Surrogate-model predictions

Ca (001)–tetragonal zirconia-structured HfO2 (101) interface | ML-r2SCAN+rVV10 (remark: this method failed a lab check: a work of adhesion's change between two substrates) | work of separation 1.24 J/m2
CuS (0001)/NbB2 (11-20) junction | ML-r2SCAN+rVV10 | work of separation 2.4 J/m2
Cu (001)–Li2O (110) interface | ML-r2SCAN+rVV10 (remark: this method failed a lab check: a work of adhesion's change between two substrates) | work of separation 1.11 J/m2
ScGe (111)/YNiBi (110) junction | ML-r2SCAN+rVV10 (remark: this method failed a lab check: work of separation) | work of separation 1.89 J/m2
Cr3C2 (001)/Cu2CdGeTe4 (001) junction | ML-r2SCAN+rVV10 (remark: this method failed a lab check: work of separation) | work of separation 2.13 J/m2
Fd-3m ZrMo2(111) on P42/mnm RuO2(110) | ML-r2SCAN+rVV10 | work of separation 4.91 J/m2
Fe3Al (110)/YbPd (110) junction | ML-r2SCAN+rVV10 | work of separation 2.44 J/m2
NbIr (100)/In6S7 (100) junction | ML-r2SCAN+rVV10 (remark: this method failed a lab check: work of separation) | work of separation 2.8 J/m2
Cmcm Hf3AlN(001) on I4/mmm Pa(101) | ML-r2SCAN+rVV10 | work of separation 3.51 J/m2
Pa (110)/PrCd (111) junction | ML-r2SCAN+rVV10 | work of separation 2.59 J/m2
BaSnO3 (100)/K3OI (100) junction | ML-r2SCAN+rVV10 | work of separation 2.09 J/m2
Pm-3m HoRh(110) on P4/mbm Mo3B2(100) | ML-r2SCAN+rVV10 | work of separation 3.66 J/m2
Ga4GeO8 (20-1)/cubic CdSe (111)A junction | ML-r2SCAN+rVV10 | work of separation 1.08 J/m2
Ti2Se (100)/CaAg (010) junction | ML-r2SCAN+rVV10 | work of separation 1.54 J/m2
P63/mmc Ru2B3(10-12) on Fm-3m AgBr(100) | ML-r2SCAN+rVV10 (remark: this method failed a lab check: work of separation) | work of separation 1.49 J/m2
Pd3Sn (100)/Ca (110) junction | ML-r2SCAN+rVV10 | work of separation 2.89 J/m2